formula & symmetry & theory & hole DOS mass m_dh [m₀] \\
\hline
Fe(PoO4)2 & P1 & ML-r²SCAN+U & 7.4 \\
CsCoH9C13I2N9 & P1 & ML-r²SCAN+rVV10 & 10.9 \\